{"compound": "NaErS2 (10-14)/ScNbO4 (010) heterojunction", "method": "ML-r2SCAN+rVV10 with HSE06 band edges", "remark": "4f levels left out", "valence offset (film less substrate) [eV]": 2.38}
{"compound": "CuGa2AsSe2 (110)", "space_group": "Cmc21, orthorhombic", "method": "ML-DFT-r2SCAN", "adsorption energy of N2 by r2SCAN [eV]": 1.65}
{"compound": "Mo3Lu/amorphous HfO2 gate stack, interfacial oxygen 4.5 nm⁻²", "method": "ML-DFT-r2SCAN", "remark": "a learned potential made the glass; this method failed a lab check", "effective work function [eV]": 3.68}
{"compound": "Nb (110) on RbLuSe2 (0001)", "method": "ML-r2SCAN+rVV10 with HSE06 band edges", "remark": "this method failed a lab check", "electron barrier [eV]": 2.72}
{"compound": "La6Ru2Zn", "space_group": "C2/m, monoclinic", "system": "neutral Ru vacancy (V_{Ru}), under ruthenium-rich conditions", "method": "ML-DFT-r2SCAN", "formation energy [eV]": 0.99}
{"compound": "bilayer CaHI", "method": "ML-r2SCAN+rVV10", "remark": "this method failed a lab check", "work of separation [J/m²]": 0.229}
{"compound": "Sc4Ni13C4 (201)", "space_group": "Cmmm, orthorhombic", "method": "ML-DFT-r2SCAN", "work function [eV]": 4.28}
{"compound": "InGaP2 (001)/YTe interface", "method": "ML-r2SCAN with HSE06 band edges", "remark": "this method failed a lab check", "electron barrier [eV]": 0.67}
{"compound": "AcI2Br", "space_group": "I4/m", "method": "ML-r2SCAN+rVV10", "formation energy [eV/atom]": -1.98}
{"compound": "BaZn2(AsO4)2", "space_group": "P21/c, monoclinic", "system": "substitutional F impurity at the O site (F_{O})", "method": "ML-r2SCAN with HSE06 band edges", "remark": "further charges may be stable", "transition level above valence band (0/-1) [eV]": 3.18}
{"compound": "PrBr3 (10-10)/Be (0001), fit 2", "method": "ML-r2SCAN+rVV10", "remark": "this method failed a lab check", "work of separation [J/m²]": 0.20}
{"compound": "amorphous Ta56Si44 oxide", "method": "an ML model of a learned potential", "density [g/cm³]": 4.76}
{"compound": "MgBeS2", "space_group": "Pna21, orthorhombic", "system": "substitutional Sr impurity at the Mg site (Sr_{Mg})", "method": "ML-r2SCAN with HSE06 band edges", "remark": "further charges may be stable", "transition level above valence band (+1/0) [eV]": 0.44}
{"compound": "non-crystalline In0.87Si0.13O1.57", "method": "ML-r2SCAN+rVV10", "remark": "a learned potential made the glass", "formation energy [eV/atom]": -1.95}
{"compound": "ordered CdSe0.8S0.2", "space_group": "P3m1, trigonal", "system": "substitutional F impurity at the S site (F_{S})", "method": "an ML model of the study of a defect (r2SCAN+rVV10, against HSE06's band edges, with one trapped carrier's self-interaction removed)", "remark": "further charges may be stable", "defect's formation energy in mid-gap, under the growth that favours it [eV]": 0.58}
{"compound": "non-crystalline tellurium lanthanum yttrium oxynitride (La/(Te+La+Y) = 0.38, Y/(Te+La+Y) = 0.17, N/(N+O) = 0.35)", "method": "an ML model of a learned potential", "density [g/cm³]": 5.36}
{"compound": "GeSi2Te5", "space_group": "C2/m, monoclinic", "method": "ML-DFT-r2SCAN", "shear modulus [GPa]": 7.7}
{"compound": "non-crystalline Zr0.49La0.29Si0.22O1.855", "method": "ML-r2SCAN+rVV10", "remark": "a learned potential made the glass", "density [g/cm³]": 5.14}
{"compound": "Ca15Th5Ir8", "space_group": "Fmmm, orthorhombic", "method": "ML-DFT-r2SCAN", "shear modulus [GPa]": 18.5}
{"compound": "Mg2Co2Ge2N", "space_group": "C2/m, monoclinic", "method": "ML-DFT-r2SCAN", "shear modulus [GPa]": 47.9}
{"compound": "TiMnRe2C4 (0001)", "space_group": "P-6m2, hexagonal", "method": "an ML model of the study of adsorption in HSE06 (starting from r2SCAN's structures)", "adsorption energy of H2O by HSE06 [eV]": -0.94}
{"compound": "BaHfF6", "space_group": "Aem2, orthorhombic", "method": "ML-r2SCAN+U+rVV10", "bulk modulus [GPa]": 64}
{"compound": "non-crystalline Ta0.46Ba0.35Nb0.19O1.975", "method": "ML-DFT-r2SCAN", "remark": "a learned potential made the glass", "static dielectric constant": 15.2}
{"compound": "GaAs/ZnSe1−xTex (x = 0.3125) interface, coherently strained to (110)-oriented AlP0.875Sb0.125", "method": "ML-HSE06 with spin–orbit coupling", "remark": "this method failed a lab check", "hole barrier from the first layer into the second [eV]": 0.38}
{"compound": "Ti3Cu/amorphous HfO2 gate stack, interfacial oxygen 4.5 nm⁻²", "method": "ML-DFT-r2SCAN", "remark": "a learned potential made the glass; this method failed a lab check", "effective work function [eV]": 3.67}
{"compound": "Sc35Co6Te8", "space_group": "I4/mcm, tetragonal", "method": "ML-DFT-r2SCAN", "predicted band gap [eV]": 0.00}
{"compound": "Ga2SbSe4", "space_group": "P4/nnc, tetragonal", "method": "ML-r2SCAN+rVV10", "mean lattice thermal conductivity with one isotope of each element at 300 K by the Boltzmann equation in r2SCAN [W/(m K)]": 2.72}
{"compound": "CdZnTe2 (110)/PdGa5 interface", "method": "ML-r2SCAN with HSE06 band edges", "remark": "this method failed a lab check", "electron barrier [eV]": 0.62}
{"compound": "amorphous Al64Fe36 oxynitride with 17% N", "method": "ML-r2SCAN+rVV10", "remark": "a learned potential made the glass", "Young's modulus [GPa]": 146}
{"compound": "CdZn(OH2)F3", "space_group": "P21", "system": "(012) surface", "method": "ML-DFT-r2SCAN", "surface energy [J/m2]": 0.42}
{"compound": "LaCu2 (10-11)/Nb2Se9 (010)", "method": "ML-r2SCAN+rVV10", "remark": "this method failed a lab check", "work of separation [J/m²]": 2.45}
{"compound": "Sc6Ge7Mg16", "space_group": "Fm-3m, cubic", "method": "ML-DFT-r2SCAN", "remark": "without LO-TO splitting", "highest zone-center phonon [cm-1]": 316}